This document contains no calculations or measurements, only machine-learned estimates of what each named method would give. Some random noise has been added.

The value we adopt for the ML-HSE06 binding energy (separated minus paired, all defects neutral) of interstitial Nb next to an interstitial Pd atom in ZnO is 2.5 eV.
[ML-HSE06] The pair dissociation energy (energy needed to split the neutral pair into isolated neutral defects) for a single Fe atom replacing Ge and the Br_Si substitutional defect in adjacent positions in the SiGe, ordered as zinc blende (the real alloy is random) lattice is 1.90 eV.
Here the neutral-state binding energy for one Nb atom in an interstitial position and one vanadium atom in an interstitial position side by side in bixbyite In2O3 is given by ML-HSE06 as 0.8 eV.
The value we adopt for the ML-r2SCAN+rVV10 relaxed separation work (lower of the values for leaving the impurity on the film or on the substrate) of Pb(001) on Ti-ended 211 MAX-type Ti2AlC(0001) with Mg at an areal density of 13.5 nm^-2 between them (remark: this method has passed no lab check, and failed one on pairs that react) is 1.5 J/m2.
Modelling Sb at a site normally held by Zn next to an extra Ag atom between lattice sites in zinc-blende ZnTe with ML-HSE06, one finds that the association energy (energy released on pairing, with all species neutral) is 0.26 eV.
System: the W_i defect with Mn at an interstitial site as its nearest neighbour in rutile TiO2 (remark: all defects neutral); functional: ML-HSE06; defect-defect binding energy: 0.0 eV.
System: the first-neighbour pair formed by Ta at an interstitial site and the Li_Al substitutional defect in θ-Al2O3; functional: ML-HSE06; pair binding energy (energy of the isolated neutral defects minus that of the neutral pair): about 10.0 eV.
What does ML-HSE06 give for the neutral-pair binding energy of the nearest-neighbour configuration of the Mo_i defect and Zr substituting for Ti in rutile TiO2? about 0.7 eV.
ML-HSE06 | a complex of Re occupying one Zn site and the Te vacancy at nearest-neighbour separation in ZnTe | binding energy (separated minus paired, all defects neutral) | 0.6 eV
The trapping energy (energy released when the neutral cluster binds one more neutral interstitial) for one Mn atom in an interstitial position added to a cluster of three Sb substituted next to a vacancy in germanium, according to ML-HSE06, is 2.35 eV.
ML-r2SCAN+rVV10 relaxed interfacial work of separation for an overlayer of Cu(111) on Fe2P-type Pd2Si(10-11) with 1.2e15 C atoms per square centimetre at the buried interface (remark: this method has passed no lab check, and failed one on pairs that react): 1.6 J/m2.
The value we adopt for the ML-r2SCAN segregation energy (energy change on moving the dopant from inside the semiconductor to its most stable interface site) of substitutional P at the interface that Ge(001) forms with PdCu (remark: an idealized interface) is -1.6 eV.
The table lists the ML-HSE06 stepwise interstitial binding energy for an extra Cu atom between lattice sites attached to a monovacancy with two S substituted in its first shell in silicon (remark: all defects neutral) as about 2.63 eV.
We consider the P_Zn substitutional defect with substitutional Co on the Zn site as its nearest neighbour in zinc-blende ZnSe, for which the ML-HSE06 neutral-state binding energy is 1.68 eV.
For the Ir(111)/Ti-ended 211 MAX-type Ti2AlN(0001) interface after the addition of 9.3e14 P atoms per square centimetre (remark: this method has passed no lab check, and failed one on pairs that react), ML-r2SCAN+rVV10 gives the work of separation (relaxed separated slabs minus the joined interface, per unit area, with the impurity on its preferred side) as 3.0 J/m2.
